Approximate values: calculated results with some random noise added.

Modelling a (10-11) grain boundary in ruthenium modeled in a 2-fold cell with carbon occupying interstice 3 and replacing the host atom at the spacious site with approximate r²SCAN (Ansatz, on a learned potential's structure, mesh ang: 32), one finds that the energy of segregation per defect is 0.16 eV.
Within approximate r²SCAN (Ansatz, mesh ang: 32), the energy of segregation per defect for a Σ11(113) grain boundary in Co with Si for its tight atom comes to 0.33 eV.
When a (10-14) grain boundary in Ru with S in hole 1 is treated with approximate r²SCAN (VASP, on a learned potential's structure, cutoff ev: 450, mesh ang: 32, semicore: True), the energy of segregation per defect is about -2.54 eV.
If approximate r2SCAN is used for the Co Σ11(113) GB with S substituted at its most open site, the resulting energy of segregation per defect is -0.33 eV.
For reference, the approximate r²SCAN (Ansatz, relaxing) energy of segregation per defect for a (20-21) grain boundary in Ru with O in hole 2 is about -1.10 eV.
[approximate r2SCAN] The energy of segregation per defect for a Σ13(134) grain boundary in Mo with C in hole 1 is -1.82 eV.
Approximate r2SCAN | the Mo Σ9(221) GB with interstitial O at site 1 | energy of segregation per defect | -2.7 eV
Density functional theory with approximate r2SCAN puts the energy of segregation per defect for a Σ5(310) tilt boundary in copper with carbon occupying interstice 1, the large-volume host atom replaced by oxygen and the small-volume host atom removed at about -0.6 eV.
The approximate r2SCAN number for the energy of segregation per defect of a Σ = 19 (116) CSL boundary in Cu with its loosely packed atom missing is -0.2 eV.
For the energy of segregation per defect for the O-doped Cu Σ3(110) twist GB (interstitial site 1), the approximate r2SCAN value is about -0.76 eV.
For a system consisting of the Σ19(331) GB of Rh with S_i (site 1) + N_Rh (loose site), the approximate r²SCAN (VASP, on a learned potential's structure, cutoff ev: 450, mesh ang: 32, semicore: True) energy of segregation per defect is about -0.9 eV.
In the case of a (11-23) ruthenium grain boundary (form 2) with both the spacious and the compressed lattice site vacant, the energy of segregation per defect from approximate r2SCAN is about -1.3 eV.
Turning to a Σ11(113) grain boundary in Rh with C for its tight atom, the approximate r²SCAN (Ansatz, on a learned potential's structure, mesh ang: 32) energy of segregation per defect amounts to about 0.74 eV.
Approximate r²SCAN (VASP, on a learned potential's structure, mesh ang: 32) energy of segregation per defect for the W Σ17(530) GB with F_i (site 1) + S_i (site 3) + V_W (vacancy at the tight site): about -3.23 eV.
Next is a Σ = 13 (134) boundary in molybdenum with an atom missing from the expanded site, where approximate r2SCAN puts the energy of segregation per defect at -2.4 eV.
Here the energy of segregation per defect for a (11-23) grain boundary in Ru with C in hole 1 is given by approximate r2SCAN as -1.13 eV.
For the Σ5(310) Mo tilt boundary decorated with S at the open substitutional site, we find the approximate HSE06 (VASP, on a learned potential's structure, coarse mesh) energy of segregation per defect to be -2.70 eV.
For reference, the approximate r²SCAN (Ansatz, on a learned potential's structure, grain ang: 11.5, mesh ang: 24) energy of segregation per defect for a Σ13(134) boundary in iridium with carbon occupying interstice 3 and with fluorine and nitrogen replacing the host atoms at the loose and tight sites respectively is about -1.80 eV.
